Crystal; Symmetry; System; Functional; Remark; Result
OsO2/SiGe(110) metal-semiconductor junction; -; -; ML-r²SCAN with HSE06 band edges; this method failed a lab check; n-type SBH 0.6 eV
Hg0.625Cd0.375Te/CdTe on GaSb(001); -; -; ML-HSE06 + spin-orbit coupling; this method failed a lab check; VBO (Hg0.625Cd0.375Te relative to CdTe) 0.3 eV
non-crystalline germanium-arsenic-selenium (14 at.% Ge, 19 at.% As and 67 at.% Se); -; -; ML-DFT-HSE06; a learned potential made the glass; estimated E_g excluding tail states 2.3 eV
monolayer antimonene on HfSiS; -; -; ML-r²SCAN+rVV10 with HSE06 band edges; this method failed a lab check; n-type SBH 1.2 eV
non-crystalline Hf20.1Ti6.6Al5.2Sc2.8O65.3; -; -; ML-DFT-r2SCAN; a learned potential made the glass; static dielectric constant 19
non-crystalline Si22.7Ti10.7O66.7; -; -; ML-r²SCAN+rVV10; a learned potential made the glass; Young's modulus E 64 GPa
Ba2MgSb2O8; C2/m; (001) face; an ML model of the study of adsorption in HSE06+D4 (starting from r²SCAN's structures); -; energy change on fluorine adsorption using the HSE06 hybrid functional with Grimme's D4 dispersion 1.5 eV
KLaSiS4; P21/m; -; ML-DFT-r2SCAN; -; electron effective mass 1.4 m_e
Li2NiO2; Immm; (103) surface, from the bulk band edges; ML-DFT-HSE06; -; ionization potential 5.3 eV
PbHf0.5Ti0.5O3/BaSn0.5Ge0.5O3 interface, coherently strained to (001)-oriented K0.5Ag0.5NbO3; -; -; an ML model of a dielectric-dependent hybrid + spin-orbit coupling; this method failed a lab check; CBO (BaSn0.5Ge0.5O3 relative to PbHf0.5Ti0.5O3) -2.4 eV
ML WSe2 supported on Sb(0001); -; -; ML-r²SCAN+rVV10; -; W_ad (unrelaxed) 0.3 J/m^2
Ta2Mn3Al; P63/mmc; -; ML-DFT-r2SCAN; -; estimated band-gap energy 0.0 eV